Values estimated by a neural network for possibly hypothetical materials (not calculations)

Zr$_3$Ti$_3$Ag$_{45}$B$_2$Ru$_5$(011) surface in Pmm2 by an ML model of the study of adsorption in HSE06+D4 (starting from r2SCAN's structures) -> energy of adsorption of CO from the D4-corrected HSE06 hybrid functional -1.89 eV
Ir$_5$RhSc$_6$ in Cmmm by ML-r²SCAN -> G-modulus 77 GPa
amorphous Ga$_{19}$Ag$_{12}$Se$_{69}$ by ML-r2SCAN+rVV10 (remark: a learned potential made the glass) -> density (d) 5.11 g/cc
AlGaO$_3$ in C2/m, lithium at the gallium position by ML-DD-RSH-CAM (remark: further charges may be stable) -> (+1/0) level relative to the valence band maximum 1.64 eV
W in the Pt matrix (T = 900 K) by ML-r²SCAN -> GB segregation free energy -0.02 eV
IrPtBr$_7$ in P2$_1$/c by ML-HSE06 -> ion-clamped dielectric constant 5.50
Co3OBr5 in Pmn21 by ML-r2SCAN+U -> m$_e$* 17.4 m_0
HYO$_2$ in C2 by ML-r²SCAN -> total (electronic + ionic) dielectric constant 11.7
Ba$_3$Se$_2$S in Immm by ML-r2SCAN and r2SCAN+rVV10 -> total (electronic + ionic) dielectric constant 12.4
amorphous As18Bi82 by ML-r2SCAN+rVV10 (remark: a learned potential made the glass) -> formation energy E$_f$ 0.05 eV atom⁻¹
NbMn$_2$Ti$_2$Sr$_2$O$_{11}$ in Aem2 by ML-r2SCAN+U -> m$_e$* 1.30 m_0
GaMg$_2$Ge in P2$_1$/m by ML-r2SCAN+rVV10 -> estimated band gap E$_g$ 0.00 eV
amorphous Ba62Si38 oxide by ML-r2SCAN+rVV10 (remark: a learned potential made the glass) -> density (d) 4.69 g/cc
Ta$_3$Au/Ge (110) interface by ML-r2SCAN with HSE06 band edges (remark: this method failed a lab check) -> Φ$_{Bn}$ 0.53 eV
CaGeTe$_2$ in Pm by ML-r2SCAN+rVV10 (remark: without LO-TO splitting) -> highest optical phonon frequency at Γ 197 cm⁻¹
IrSi/Ge (110) interface by ML-r2SCAN with HSE06 band edges (remark: this method failed a lab check) -> Φ$_{Bn}$ 0.62 eV